1. PdY3 (Pnma, no. 62): ML-r2SCAN highest plasma frequency 1.89 eV
2. Ca3Ho2O8 (C2, no. 5): ML-r2SCAN+U (remark: 4f moments left out) net magnetic moment 0.000 μB/atom
3. Cr2O6W (P4_2/mnm, no. 136), neutral oxygen vacancy: ML-r2SCAN change of the net moment by a vacancy 0.190 μB
4. MgMn2O6Rb2 (R-3, no. 148): ML-r2SCAN+U+rVV10 mean field temperature 63 K
5. BaSnSb2Se6 (Cc): ML-r2SCAN net magnetic moment 0.000 μB/atom
6. C16H16FN3O4 (P-1): ML-r2SCAN+rVV10 predicted least direct gap 2.79 eV
7. Ca3Lu3PuS18Sc5Tl3 (P-1, no. 2): ML-r2SCAN r2SCAN gap without the coupling 0.94 eV
8. CdB4N2H4Cl2 (C2/m), H vacancy: ML-r2SCAN+rVV10 with HSE06 band edges (remark: further charges may be stable) transition level below conduction band (+1/0) 1.60 eV